Rough figures, taken from calculations and perturbed at random.

Next is a substitutional Mg atom in diamond (C), where approximate r²SCAN puts the (+1/0) defect level above the top of the valence band at 1.2 eV.
In the approximate r²SCAN description of the Ge/Si0.25Ge0.75(001) heterojunction with an interfacial Ge or Si atom replaced by S (0.79×10¹⁴ cm⁻²) (remark: the alloy is an ordered stand-in), the E_seg (relative to bulk Si0.25Ge0.75) is -0.01 eV.
Based on approximate HSE06+SOC, the ΔEv (In0.875Ga0.125As relative to MgSe0.9375Te0.0625) for Ga0.125In0.875As/MgTe0.0625Se0.9375 (substrate: GaSb(110)) is estimated at about 1.39 eV.
The vacancy formation energy E_f obtained with approximate r²SCAN for Al-vacancy-assisted migration of Al-site Cr in fcc Al (remark: The lowest form has the vacancy as far from the guest as the definition allows, so they may repel, and be kept together only by the definition) is 0.85 eV.
The approximate HSE number for the acceptor ionization energy (0/-1) of a vacancy of Al next to interstitial H in zinc-blende AlAs (F-43m) (remark: v_Al–H_i can rearrange into a lower defect) is 0.40 eV.
For MgIn on SiGe(001) (remark: this method failed its lab check), the hole barrier height at the approximate r2SCAN with HSE06 band edges level of theory is about 0.7 eV.
The value we adopt for the approximate HSE (+3/+2) defect level above the top of the valence band of the complex formed by Al-site Hf and Al-site La in corundum (Al2O3) (remark: Hf_Al–La_Al(+3) may not be converged) is 0.0 eV.
Applied to tellurium substituted for germanium or silicon at the interface of Si0.5Ge0.5 grown on Si(001) (1.69×10¹⁴ cm⁻²) (remark: the alloy is an ordered stand-in), approximate HSE gives the E_seg (relative to bulk Si0.5Ge0.5) as about -0.04 eV.
Applied to W on Hf's site next to interstitial O in monoclinic HfO2 (P21/c), approximate HSE gives the pair binding energy (positive means attraction) for neutral defects as about 2.67 eV.
Approximate HSE puts the E_seg (relative to bulk In0.5Al0.5P) for the In0.5Al0.5P/In0.5Ga0.5P(001) heterostructure with an interfacial P atom replaced by Bi (1.55×10¹⁴ cm⁻²) at -0.3 eV.
For reference, the approximate HSE highest transition-state energy among solute hops for S-vacancy-assisted migration of S-site O in bulk 2H-MoS2 (q = 0) (remark: At the highest saddle the closed shell isn't the lowest electronic state; If the spin changes on the way, to 2 unpaired electrons, the barrier in r2SCAN could be as low as 2.74 eV; If the spin changes on the way, to 2 unpaired electrons, the barrier in HSE06 could be as low as 2.54 eV) is about 2.7 eV.
